At the ML-DFT (r2SCAN) level, melt-quenched amorphous Y2O3-SiO2-TiO2 (molar ratio 28.2:48.7:23.1) (remark: a learned potential made the glass) shows a predicted gap with tail states of 3.5 eV.
At the ML-DFT (r2SCAN) level, melt-quenched amorphous Si0.71Mg0.17La0.12O0.92N0.57 (remark: a learned potential made the glass) shows a predicted gap with tail states of 3.3 eV.